Surrogate-model predictions

With estimated DFT-HSE06, we obtain for a pair made of a Ti substitutional on Si and a vanadium substitutional on C in 4H-SiC (remark: shallow levels aren't counted) a (0/1-) charge transition level above the VBM of 2.6 eV.

Calculations on a complex of a beryllium atom occupying a hafnium site and an extra, interstitial lithium atom in monoclinic HfO2 (space group P21/c) with ML-estimated HSE06 yield a binding energy of the complex formed via Be_Hf(0) + Li_i(+1) → Be_Hf–Li_i(+1) of 1.31 eV.

Calculations on a vacant Ga site with substitutional Sc on the Ga site as its nearest neighbour in monoclinic Ga2O3 with estimated HSE06 (remark: shallow levels aren't counted) yield a E(0/-1) − E_VBM of 1.32 eV.

Calculations on the N_O-Li_i pair in monoclinic ZrO2 with ML-HSE06 yield a binding energy of the neutral pair of 3.92 eV.

Calculations on a nearest-neighbor pair of Zr substituting for Zn and Ca in place of one Zn atom in crystalline InGaZnO4, with Ga and Zn ordered in rows with ML-estimated HSE06 yield a binding energy for Ca_Zn(0) + Zr_Zn(+2) → Ca_Zn–Zr_Zn(+2) of 0.14 eV.

With ML-estimated HSE06, we obtain for Si on Sn's site next to interstitial vanadium (V, which isn't a vacancy) in alpha-SnO (space group P4/nmm) (remark: shallow levels aren't counted) a transition level above valence band (+3/+2) of 0.45 eV.

With ML-estimated HSE06, we obtain for Sn_int(-1) in Si (diamond-cubic) a migration barrier of 0.84 eV.

Calculations on a V_Si vacancy beside N in place of one Si atom in SiGe, ordered as zinc blende (the real alloy is random) with estimated HSE06 (remark: shallow levels aren't counted) yield a ε(0/-1) referenced to the valence band edge of 0.38 eV.

Calculations on the Cl_i defect as a nearest neighbour of B at a site normally held by Al in wurtzite AlN with ML-predicted HSE06 (remark: shallow levels aren't counted) yield a transition level above valence band (0/-1) of 3.57 eV.

Calculations on H at an interstitial site adjacent to Cu substituting for Al in α-Al2O3 with surrogate HSE06 (remark: shallow levels aren't counted) yield a E(0/-1) − E_VBM of 3.26 eV.

With ML-HSE06, we obtain for a nearest-neighbor pair of interstitial C and Re in place of one B atom in bulk hexagonal BN an association energy for Re_B(0) + C_i(-2) → Re_B–C_i(-2) of 2.97 eV.

Calculations on Cl hopping via vacancies in InP (space group F-43m) (zinc-blende, on P's site, paired with a vacancy of P, charge +1) with ML-predicted r2SCAN yield a migration barrier of 2.19 eV.

With surrogate HSE06, we obtain for the first-neighbour pair formed by the H interstitial and substitutional Mg on the Si site in Si2N2O (space group Cmc21) (remark: shallow levels aren't counted) a location of ε(+1/0) above the valence band edge of 0.63 eV.

Calculations on one Mg atom in place of a host La atom adjacent to the Ni interstitial in hexagonal La2O3 with ML-estimated HSE06 yield a binding energy (positive if they attract) (Mg_La(-1) + Ni_i(+1) → Mg_La–Ni_i(0)) of 0.83 eV.

Calculations on the 1NN complex of Sb at a site normally held by Sc with a single N atom replacing O in C-type Sc2O3 with ML-predicted HSE06 yield a binding energy associated with N_O(+2) + Sb_Sc(+2) → N_O–Sb_Sc(+4) of -0.85 eV.

With ML-predicted HSE06, we obtain for the nearest-neighbour pair of one Cl atom in place of a host O atom and interstitial Li in bixbyite In2O3 (space group Ia-3) a binding energy associated with Cl_O(+1) + Li_i(+1) → Cl_O–Li_i(+2) of -0.29 eV.